These calculated values have been blurred a little, so none is exact

Within approximate HSE06, the Ti_Hf-Y_Hf complex in monoclinic HfO2 is found to have a (-2/-3) level measured from the valence band maximum of 5.75 eV.
Within approximate HSE06, substitutional Hf on the Ga site adjacent to the Ga monovacancy in β-Ga2O3 (space group C2/m) (remark: the host may rearrange around Hf_Ga–v_Ga(+1); Hf_Ga–v_Ga can rearrange into a lower defect) is found to have a position of the +1/0 level above the VBM of 0.98 eV.
The nearest-neighbour configuration of the Si_Al substitutional defect and the Ti-on-Al substitution in wurtzite AlN was studied in approximate HSE06, where its energy lowering upon pairing, Si_Al(+1) + Ti_Al(-1) → Si_Al–Ti_Al(0) equals 0.78 eV.
Si on B's site next to a vacancy of B in cubic BN was studied in approximate HSE06 (remark: v_B(-3) may not be converged), where its fixed-charge binding energy for Si_B(+1) + v_B(-3) → Si_B–v_B(-2) equals 2.48 eV.
The Ge_Al-Ge_Al complex in sapphire (Al2O3) was studied in approximate HSE06, where its pair binding energy at total charge -2 equals -0.26 eV.
The N_Si substitutional defect and N substituting for Si on neighbouring sites in c-Si was studied in approximate HSE06, where its stabilization energy of the pair in N_Si(0) + N_Si(0) → N_Si–N_Si(0) equals 2.46 eV.
The nearest-neighbour pair of Sc on the Si sublattice and an extra C atom between lattice sites in 4H-SiC was studied in approximate HSE06, where its fixed-charge binding energy for Sc_Si(-1) + C_i(+2) → Sc_Si–C_i(+1) equals 1.36 eV.
The C_O-La_Hf pair in Hf0.5Zr0.5O2 in hafnia's polar orthorhombic form, with Hf and Zr in alternate (001) planes was studied in approximate HSE06, where its ε(-1/-3) above the valence band maximum equals 3.2 eV.